| Formula | Symmetry | Case | Functional | Remark | Result |
|---|---|---|---|---|---|
| amorphous Si$_{0.89}$Mg$_{0.11}$O$_{1.47}$N$_{0.28}$ | - | - | an ML model of a learned potential | - | density 2.43 g/cm³ |
| PtAl(310) surface | Pm-3m, No. 221 | - | ML-DFT-r2SCAN | - | work function Φ 4.64 eV |
| FrCs$_{2}$Sb$_{3}$Br$_{12}$Cl$_{6}$ | C2/c, No. 15 | - | ML-r²SCAN+rVV10 | - | hole mass 4.5 mₑ |
| amorphous MgO-SiO$_{2}$-Al$_{2}$O$_{3}$ (molar ratio 63.8:29.8:6.4) | - | - | an ML model of a learned potential | - | density 2.78 g/cm³ |
| AgHf2S4 | Fd-3m | - | ML-DFT-r2SCAN | - | plasma energy ħω_p 2.83 eV |
| Pd(001)–ZrN(001) (rock salt type) interface | - | - | ML-r²SCAN+rVV10 | this method failed a lab check | work of interfacial separation per unit area 3.61 J/m2 |
| Ca$_{3}$InN$_{3}$ | Cmcm, No. 63 | - | ML-DFT-r2SCAN | - | hole mass 0.87 mₑ |
| Hf$_{4}$ZnCd$_{2}$Pt$_{2}$S$_{13}$ | P-1, No. 2 | - | ML-r²SCAN+rVV10 | - | modulus of rigidity 22.1 GPa |
| interface of KNbO$_{3}$ with La$_{0.5}$Y$_{0.5}$Al$_{0.25}$Sc$_{0.75}$O$_{3}$ (substrate: SrTiO$_{3}$(001)) | - | - | an ML model of a dielectric-dependent hybrid with spin–orbit coupling | this method failed a lab check | valence-band edge of KNbO$_{3}$ above that of La$_{0.5}$Y$_{0.5}$Al$_{0.25}$Sc$_{0.75}$O$_{3}$ -0.03 eV |
| La2Ta3Ga2Ge8 | P63/mmc | (20-21) surface | ML-DFT-r2SCAN | - | work function Φ 4.07 eV |
| Sc$_{2}$BiSe | Pnma, No. 62 | - | ML-DFT-r2SCAN | - | enthalpy of formation -1.31 eV/atom |
| ordered Mg$_{0.5}$Cd$_{0.5}$As$_{2}$ | F222, No. 22 | - | ML-QSGW | - | predicted VBM–CBM gap 1.72 eV |
| InAs0.875Sb0.125/In0.75Al0.25As0.75Sb0.25 on Zn0.125Cd0.875Se(001) | - | - | ML-HSE06 with spin–orbit coupling | this method failed a lab check | conduction-band edge of In$_{0.75}$Al$_{0.25}$As$_{0.75}$Sb$_{0.25}$ above that of InAs$_{0.875}$Sb$_{0.125}$ 0.38 eV |
| Zr$_{2}$Ni(101) [I4/mcm]/LaYO$_{3}$(001) [Pnma] contact | - | - | ML-r²SCAN+rVV10 with HSE06 band edges | this method failed a lab check | n-SBH 2.13 eV |
| SiGe(110) contacted by PdTe | - | - | ML-r²SCAN with HSE06 band edges | this method failed a lab check | n-SBH 0.80 eV |
| TiSe$_{2}$/1L SnSe$_{2}$ contact | - | - | ML-r²SCAN+rVV10 with HSE06 band edges | this method failed a lab check | n-SBH 0.40 eV |